ML-DFT (r2SCAN) gives Ba2In3GaAl4 (space group P-4m2) a mean sound speed of 2.6 km/s.
ML-DFT (r2SCAN) predicts that Y2PtAu3 (space group No. 99) has a mean sound speed of 1.9 km/s.
ML-DFT (r2SCAN) gives Cu5Al4 (space group No. 139) a mean sound speed of 3.3 km/s.
ML-r2SCAN+rVV10 gives Sc16Bi4Sb3As9 (space group P-3m1) a mean sound speed of 3.1 km/s.
ML-DFT (r2SCAN) gives MnNi6Zn2 (space group Fmmm) a mean sound speed of 3.3 km/s.
ML-DFT (r2SCAN) predicts that Au4Al3Pt (space group No. 25) has a mean sound speed of 1.9 km/s.
ML-r2SCAN+rVV10 gives C6H9BrN2O6P2 (space group P-1) a mean sound speed of 2.1 km/s.
ML-r2SCAN+rVV10 predicts that Rb2As4S7 (space group P31m) has a mean sound speed of 1.9 km/s.
ML-DFT (r2SCAN) predicts that Y2ScPt4Ga3 (space group No. 115) has a mean sound speed of 2.0 km/s.
ML-r2SCAN+rVV10 predicts that CsYZnSe3 (space group No. 63) has a mean sound speed of 2.2 km/s.
ML-DFT (r2SCAN) gives SrCo2C2 (space group No. 70) a mean sound speed of 4.0 km/s.
ML-DFT (r2SCAN) gives In8S3 (space group No. 12) a mean sound speed of 1.7 km/s.
ML-DFT (r2SCAN) gives Dy6Mn23 (space group Fm-3m) a mean sound speed of 3.2 km/s.
ML-DFT (r2SCAN) predicts that WAu5Zr4 (space group No. 123) has a mean sound speed of 2.1 km/s.
ML-DFT (r2SCAN) predicts that ZrAg3 (space group No. 194) has a mean sound speed of 2.2 km/s.
ML-DFT (r2SCAN) predicts that Sc2SeS (space group R-3m) has a mean sound speed of 3.8 km/s.